## CeRh₂Sn (I4/mmm), (116)-oriented surface
ML-r²SCAN results
WF: 3.17 eV

## Bi(0001) on MgSiN2(100) (β-NaFeO2 structure)
ML-r2SCAN+rVV10 with HSE06 band edges results
n-SBH: 3.26 eV

## C₉H₈S₃ (P2₁2₁2₁), (101)-oriented surface, from the bulk band edges
ML-HSE06 results
valence band maximum below the vacuum level: 5.63 eV

## BeCdSi2P4 (#82), Ag-on-Be substitution
ML-r2SCAN with HSE06 band edges results
remark: further charges may be stable
trap level Et − Ev (0/−): 0.40 eV